Neural-network predictions for possibly hypothetical materials

ML-r2SCAN and r2SCAN+rVV10 run on As4S15Sr9 in No. 160 finished: static dielectric constant ε0 = 10.5
ML-r2SCAN meta-GGA run on AgHO4S in No. 14 finished: static dielectric constant ε0 = 7.4
ML-HSE06 hybrid DFT run on O9Pr3Re2 in No. 2 finished: static dielectric constant ε0 = 22.1
ML-r2SCAN meta-GGA run on Tl2YNpO8 in Cmmm finished: static dielectric constant ε0 = 18.7
ML-r2SCAN and HSE06 run on Na5O6Pu in No. 12 finished: static dielectric constant ε0 = 10.4
ML-r2SCAN+U, with HSE06's ε∞ run on MgCl2·6H2O in No. 12 finished: static dielectric constant ε0 = 5.71
ML-r2SCAN meta-GGA run on Al2BiTe4 in No. 87 finished: static dielectric constant ε0 = 16.6
ML-r2SCAN+U and HSE06 run on KBa(SO4)2 in P-3 finished: static dielectric constant ε0 = 7.2
ML-r2SCAN and r2SCAN+rVV10 run on F9Li3Sc2 in No. 167 finished: static dielectric constant ε0 = 8.0
ML-r2SCAN meta-GGA run on Ba2InLaO5 in No. 36 finished: static dielectric constant ε0 = 20.6
ML-r2SCAN+U and HSE06 run on FeLi6Ni9O20 in No. 2 finished: static dielectric constant ε0 = 11.9
ML-r2SCAN and r2SCAN+rVV10 run on NbO6Sr2Tm in No. 44 finished: static dielectric constant ε0 = 32.3
ML-r2SCAN meta-GGA run on Ag2La4O12Sn in No. 148 finished: static dielectric constant ε0 = 23.6
ML-r2SCAN meta-GGA run on AsNa3Se4 in No. 217 finished: static dielectric constant ε0 = 12.6
ML-r2SCAN meta-GGA run on Be2SeS3 in Pm finished: static dielectric constant ε0 = 7.9
ML-r2SCANh run on Ba2Ga2LaLuO8 in No. 4 finished: static dielectric constant ε0 = 19.1